{"formula": "amorphous Mg58Sb42 oxide", "xc": "ML-hybrid DFT (HSE06)", "remark": "a learned potential made the glass", "predicted gap with tail states [eV]": 4.00}